Output of a DFT surrogate (not first-principles results)

1. amorphous Si–B–O–N (31.3 at.% Si, 6 at.% B, 45.2 at.% O and 17.6 at.% N): ML-DFT (r2SCAN) (remark: a learned potential made the glass) static k value 4.71
2. AuBa2La7O31Ta7 in P-1, #2: ML-r2SCANh ε_s 27.7
3. AlTeTm2(150) in Cmcm, #63: ML-DFT (r2SCAN) surface energy per unit area 0.80 J/m²
4. bilayer of CrSe: ML-r2SCAN+rVV10 (remark: this method failed a lab check) ideal work of separation 0.410 J/m²
5. AgTaO3/K0.5Na0.5Ta0.25Nb0.75O3, (001) orientation, at the in-plane lattice constant of SrTiO3: an ML model of a dielectric-dependent hybrid + SOC (remark: this method failed a lab check) valence band offset (AgTaO3 relative to K0.5Na0.5Ta0.25Nb0.75O3) 0.65 eV
6. amorphous La52Mg26Si22 oxynitride with 22% N: ML-r2SCAN+rVV10 (remark: a learned potential made the glass) mass density (ρ) 5.11 g/cm³
7. amorphous AlGeS (atomic ratio Al:Ge:S = 12:15:73): ML-r2SCAN+D3 (remark: a learned potential made the glass) formation energy -0.38 eV/atom
8. BeMnSb4Ti2 in Cmcm, #63: ML-DFT (r2SCAN) estimated energy band gap 0.00 eV